a-Si₀.₈Sc₀.₂O₁.₅₅₂N₀.₂₃₂; an ML model of a learned potential; density 2.57 g/cm^3
hexagonal MgRu₂ [P6/mmm, hexagonal], neutral magnesium-site vacancy, Mg-rich; ML-r2SCAN; formation energy 2.25 eV
tetragonal TaB₄C (111) surface [P4/mbm, tetragonal]; ML-r2SCAN; WF 4.34 eV
FeP₂(001) with a FePt(100) overlayer; ML-r²SCAN+rVV10 with HSE06 band edges (remark: this method failed a lab check); Ec − EF at the interface 0.80 eV
Ni(001) on TiO2-ended SrTiO3(001) (cubic perovskite structure); ML-r²SCAN+rVV10 with HSE06 band edges; Ec − EF at the interface 0.38 eV
AuIn4AlS8 [C2221]; ML-HSE06; estimated band gap 1.60 eV
monoclinic Sr₂YAgS₄ [P2/m, monoclinic]; ML-r2SCAN; direction-averaged coefficient of linear thermal expansion (CLTE) at 300 K 16.7 10⁻⁶/K
1L BiOCl on a Pb(110) electrode; ML-r²SCAN+rVV10; unrelaxed work of separation W_sep 0.28 J/m^2